Crystal	Space group	Functional	Electron effective mass [m₀]
C16H12BrAu3S	P-1	ML-r2SCAN+rVV10	2.37
Cs2Ti2Se9 (cesium titanium selenide)	R3	ML-r2SCAN+rVV10	2.62
SiSe3	P-421m	ML-r2SCAN+rVV10	0.60
ReB18Mo2O36	C2	ML-r²SCAN	19.5
Ca4Hf3MgCu2N8	Pmm2	ML-r²SCAN	0.58
NiB2Si2O7(OH)2·H2O	Pnma	ML-r²SCAN	26.5
Li3Tl2RhO6 (lithium thallium rhodium oxide)	C2/m	ML-r²SCAN	0.56
AcGeAsS6	P-31c	ML-r²SCAN	0.69